Estimates, from a fitted model

ML-estimated Debye temperature [K]:
Nd4Mg3Co2 | 210
Fe0.88Ni2.12P | 373
Ba0.04Nb0.76CoSb | 362
C2ErRu | 432
AgGe3Ti5 | 414
P4C | 328
Ca2S3 | 357
V0.18Nb0.82 | 275